Estimates from a network trained on simulations for possibly hypothetical materials (not first-principles results)

With ML-HSEsol, we obtain for Cd₂ZnGaSi₂As₅S (P1) a static dielectric constant of 11.7.
With ML-DFT (r2SCAN), we obtain for crystalline Hf₃W/amorphous ZrO₂ (remark: a learned potential made the glass; this method failed a lab check) an effective work function of 3.58 eV.
With ML-DFT (r2SCAN), we obtain for BaCaS₂Sn₂ (P321) a bulk modulus of 40.4 GPa.
Calculations on LiF (001) covered by Cd (0001) with ML-r2SCAN+rVV10 (remark: this method failed a lab check) yield a work of separation of 0.29 J/m².
With ML-r2SCAN+U+rVV10, we obtain for Cs₃KCr₂Cl₉ (C2/m) a predicted band gap of 0.00 eV.
With ML-hybrid DFT (HSE06), we obtain for amorphous As₁₆S₃₂Sb₂₉Si₂₃ (remark: a learned potential made the glass) a predicted gap without tail states of 1.82 eV.
With ML-HSEsol, we obtain for Cu₈Mg₄Ge₄AsO₁₅ (Cm) a predicted band gap of 0.66 eV.
Calculations on CoMo(PO4)F2 (Cmcm) with ML-r2SCAN+rVV10 yield a predicted band gap of 0.68 eV.
Calculations on RbBr (Fm-3m) with ML-r2SCAN+rVV10 yield an electron effective mass of 0.37 electron masses.
With ML-HSE06 with spin–orbit coupling, we obtain for the AlₓGa₁₋ₓN (x = 0.1875)/In₀.₁₈₇₅Al₀.₆₂₅Ga₀.₁₈₇₅N heterojunction (substrate: AlN(0001)) (remark: this method failed a lab check) a hole barrier from the first layer into the second of 0.04 eV.
Calculations on amorphous Ag₁₃Se₈₇ with ML-r2SCAN+rVV10 (remark: a learned potential made the glass) yield a Young's modulus of 18.8 GPa.
Calculations on Zr₃V₁₁H₁₂ (Cmmm) with ML-DFT (r2SCAN) yield a shear modulus of 56 GPa.
With ML-HSE06 with spin–orbit coupling, we obtain for the Zn₀.₁₂₅Mg₀.₈₇₅S₀.₈₇₅Te₀.₁₂₅/GaAs₁₋ₓPₓ (x = 0.625) heterojunction (substrate: InP(110)) (remark: this method failed a lab check) a hole barrier from the first layer into the second of -1.39 eV.
With ML-r2SCAN+D4, we obtain for the (22-41) surface of LaLu5Zn5RhAu12 (P321) a work function of 3.90 eV.
Calculations on Ta₂AlC on a N-terminated diamond (110) substrate with ML-r2SCAN with HSE06 band edges (remark: this method failed a lab check) yield an electron barrier of 2.40 eV.
With ML-DFT (r2SCAN), we obtain for indium tantalate (InTaO₄) (Pnc2) a static dielectric constant of 18.7.
With ML-r2SCAN+rVV10, we obtain for HfB₁₂ (110) [Fm-3m] deposited on GeO₂ (100) [P4₂/mnm] (remark: this method failed a lab check) a work of separation of 2.45 J/m².
Calculations on the (001) face of Tm₂Al₂GeO₈ (C2/m) with ML-DFT (r2SCAN) (remark: 4f levels left out) yield an ionization energy of 6.71 eV.
With ML-r2SCAN+rVV10, we obtain for the (102) face of LiMg₂InTe₄ (I-42m) an ionization energy of 5.75 eV.
Calculations on BaNa₄Tl₄GeTe₆ (C2/m) with ML-hybrid DFT (HSE06) yield a predicted band gap of 1.33 eV.
Calculations on the (01-11) surface of NaNO2 (P3121) with ML-DFT (r2SCAN) yield a surface energy of 0.24 J/m².
Calculations on the (30-1) surface of Ca2PdSb (P21/m) with ML-r2SCAN+rVV10 yield a work function of 3.44 eV.
With ML-hybrid DFT (HSE06), we obtain for In8Sb7N (F-43m) a predicted band gap of 0.00 eV.
Calculations on I replacing O in dysprosium oxyfluoride (DyOF) (R-3m) with ML-hybrid DFT (HSE06) (remark: further charges may be stable; 4f levels left out) yield a transition level above valence band (+1/0) of 5.26 eV.
Calculations on Na₂FeH₂O₂ (Pm) with ML-r2SCANh (remark: without LO-TO splitting) yield a highest zone-center phonon of 2491 cm⁻¹.
With an ML model of the study of adsorption in HSE06+D4 (starting from r2SCAN's structures), we obtain for the (112) face of Pt₃Mn₂ (I4₁/amd) an adsorption energy of H by HSE06+D4 of -0.74 eV.
With ML-HSE06 with spin–orbit coupling, we obtain for In0.75Al0.25As/In0.4375Al0.1875Ga0.375As0.4375Sb0.5625 on GaSb(001) (remark: this method failed a lab check) a hole barrier from the first layer into the second of -0.36 eV.
Calculations on the (01-15) face of MgNi₂Se₃O₁₂ (R-3m) with ML-r2SCAN+rVV10 yield a surface energy of 0.80 J/m².
Calculations on amorphous Si₀.₈₅Zr₀.₁₅OxNy (N/(N+O) = 0.57) with ML-DFT (r2SCAN) (remark: a learned potential made the glass) yield a static dielectric constant of 8.8.
Calculations on ScCu2Ga on ZnTe(110) with ML-r2SCAN with HSE06 band edges (remark: this method failed a lab check) yield an electron barrier of 0.76 eV.
Calculations on Ir₂SnSb (Pmmn) with ML-DFT (r2SCAN) yield a shear modulus of 66 GPa.
Calculations on TiNb₇Al₈SnW₇ (Amm2) with ML-DFT (r2SCAN) yield a formation energy of -0.24 eV per atom.